Values estimated by a neural network for possibly hypothetical materials (not simulated directly).

Calculations on C6H14N2O9 (C2/c) with ML-r²SCAN+U yield a vibrational free energy F_vib at T = 1000 K of 37 meV atom⁻¹.
Calculations on Li3PbBi3Te7 (R3) with ML-r²SCAN shifted to the HSE06 gap yield a long-wavelength Δn of 0.15.
Calculations on orthorhombic NaNO₃ (sodium nitrate) (No. 36) with ML-r²SCAN + spin-orbit coupling yield a coefficient α of the SOC-induced valence-band spin splitting of 0.046 eV Å.
With ML-DFT-r2SCAN, we obtain for Ta3Ru4Ge (R-3m) an ε_2^inter(3 eV) of 29.